These calculated values have been blurred a little, so none is exact

monoclinic HfO2, O monovacancy adjacent to substitutional Nb on the Hf site | approximate HSE06 | depth of the +1/0 level below the CBM: 2.25 eV